## Ca7Zr(BO3)6 (R-3), (10-10) surface, from the bulk band edges
ML-hybrid DFT (HSE06) results
ionization energy: 7.03 eV

## K3LiV2O7 (C2221), (100) surface, from the bulk band edges
ML-hybrid DFT (HSE06) results
ionization energy: 6.36 eV

## Sn₇CO₁₆ (Immm), (101)-oriented surface, from the bulk band edges
ML-hybrid DFT (HSE06) results
ionization energy: 8.60 eV

## Ba₂Nb₃Sb₃W₂O₂₁ (C2/m), (201̄)-oriented surface, from the bulk band edges
ML-hybrid DFT (HSE06) results
ionization energy: 7.11 eV

## thallium aluminum selenide (TlAlSe₂) (C2/c), (001)-oriented surface, from the bulk band edges
ML-r²SCAN+rVV10 results
ionization energy: 5.44 eV

## NbTeOF₇ (Cm), (001)-oriented surface, from the bulk band edges
ML-hybrid DFT (HSE06) results
ionization energy: 10.35 eV

## CH₃CeO₇S (P4₃), (110)-oriented surface, from the bulk band edges
ML-hybrid DFT (HSE06) results
ionization energy: 7.04 eV

## BiMoO4 (Cmmm), (331) surface, from the bulk band edges
ML-hybrid DFT (HSE06) results
ionization energy: 5.65 eV

## KTbP₄O₁₂ (R3̄c), (011̄2)-oriented surface, from the bulk band edges
ML-DFT (r2SCAN) results
remark: 4f levels left out
ionization energy: 8.42 eV

## barium magnesium aluminum phosphide (Ba₂MgAl₂P₄) (C2/m), (010)-oriented surface, from the bulk band edges
ML-hybrid DFT (HSE06) results
ionization energy: 4.09 eV

## calcium metaphosphate (P3̄1m), (101̄0)-oriented surface, from the bulk band edges
ML-hybrid DFT (HSE06) results
ionization energy: 9.84 eV

## zirconium molybdate (C2/m), (101)-oriented surface, from the bulk band edges
ML-r²SCAN+rVV10 results
ionization energy: 8.74 eV

## SrCaMn₄S₄O₂ (Pmmn), (001)-oriented surface, from the bulk band edges
ML-DFT (r2SCAN) results
ionization energy: 4.65 eV

## platinum diphosphide (C2/c), (201̄)-oriented surface, from the bulk band edges
ML-DFT (r2SCAN) results
ionization energy: 5.43 eV

## Be₅S₃Se₂ (I4̄m2), (1110)-oriented surface, from the bulk band edges
ML-hybrid DFT (HSE06) results
ionization energy: 6.53 eV

## barium digermanate (C2/c), (12̄0)-oriented surface, from the bulk band edges
ML-hybrid DFT (HSE06) results
ionization energy: 7.74 eV

## LiClF₄ (I4̄), (112)-oriented surface, from the bulk band edges
ML-DFT (r2SCAN) results
ionization energy: 8.75 eV

## LuGe₂O₆ (P1̄), (110)-oriented surface, from the bulk band edges
ML-r²SCAN+U results
ionization energy: 7.38 eV

## TlEuSiO4 (P21), (100) surface, from the bulk band edges
ML-hybrid DFT (HSE06) results
ionization energy: 6.28 eV

## magnesium gold sulfide (MgAu₂S₂) (P1̄), (112)-oriented surface, from the bulk band edges
ML-hybrid DFT (HSE06) results
ionization energy: 6.02 eV

## barium lanthanum copper sulfide (BaLaCuS₃) (Pnma), (101)-oriented surface, from the bulk band edges
ML-hybrid DFT (HSE06) results
ionization energy: 5.72 eV

## Ag₃RuBr₂F₆ (C2/m), (010)-oriented surface, from the bulk band edges
ML-DFT (r2SCAN) results
ionization energy: 6.58 eV

## mullite-type Bi₂Fe₂Al₂O₉, (120)-oriented surface, from the bulk band edges
ML-hybrid DFT (HSE06) results
ionization energy: 6.84 eV

## CdTi2O5 (Cmcm), (010) surface, from the bulk band edges
ML-DFT (r2SCAN) results
ionization energy: 7.14 eV

## calcium chromate (P2₁/c), (011)-oriented surface, from the bulk band edges
ML-DFT (r2SCAN) results
ionization energy: 8.00 eV

## ZnMnGeO4 (Cmcm), (110) surface, from the bulk band edges
ML-hybrid DFT (HSE06) results
ionization energy: 5.58 eV

## CaMoTeO6 (P-31c), (10-12) surface, from the bulk band edges
ML-hybrid DFT (HSE06) results
ionization energy: 6.78 eV

## lithium mercury chloride (Li₂HgCl₄) (Fd3̄m), (311)-oriented surface, from the bulk band edges
ML-r²SCAN+rVV10 results
ionization energy: 7.60 eV

## aluminum tantalum vanadium nitride (Al₂TaVN₄) (Pmmn), (010)-oriented surface, from the bulk band edges
ML-hybrid DFT (HSE06) results
ionization energy: 3.42 eV

## AgZn2YSe4 (I-42m), (001) surface, from the bulk band edges
ML-r²SCAN+rVV10 results
ionization energy: 6.05 eV

## Pt(AsF₆)₂ (P1̄), (001)-oriented surface, from the bulk band edges
ML-hybrid DFT (HSE06) results
ionization energy: 10.50 eV

## Cs₂AsP₂ (Fmmm), (113)-oriented surface, from the bulk band edges
ML-hybrid DFT (HSE06) results
ionization energy: 2.83 eV